| Formula | Space group | System | Method | Result |
|---|---|---|---|---|
| AuCa$_6$Zn$_5$ | Cmmm | - | ML-r2SCAN meta-GGA | ρ 4.39 g cm⁻³ |
| Na$_2$O$_5$Sn$_2$ | P4$_2$/m | at T = 300 K | ML-r2SCAN meta-GGA | κ-weighted median phonon speed 2.94 km/s |
| TiVCrFe | P4mm | - | ML-r2SCAN meta-GGA | bulk resistivity times mean free path along the axis where the product is largest 13.0 ×10⁻¹⁶ Ω m² |
| Ag$_3$Ba$_4$Ca$_{10}$Pt$_3$Sn$_8$ | I4/mmm | - | ML-r2SCAN meta-GGA | DOS at E$_F$ with SOC 0.419 per eV per atom |
| Al$_5$BRhTi$_3$ | P4$_2$/mnm | - | ML-r2SCAN meta-GGA | sound velocity v$_T$ (shear mode) 4.53 km/s |
| Al$_3$O$_6$Sc | P$\bar{1}$ | (001) surface, from the bulk band edges | ML-r2SCAN meta-GGA | EA 1.70 eV |
| SbTe$_2$Ti$_6$ | P$\bar{6}$2m | - | ML-r2SCAN meta-GGA | lowest volume plasmon energy E$_p$ 18.2 eV |
| Pd$_6$Rh$_6$Ti | R$\bar{3}$m | - | ML-r2SCAN meta-GGA | interband part of Im ε(ω) at a photon energy of 0.5 eV 194 |